Estimated by a model fitted to DFT

wurtzite beryllia, interstitial Cr diffusion, neutral
functional: estimated r²SCAN
migration barrier: 1.14 eV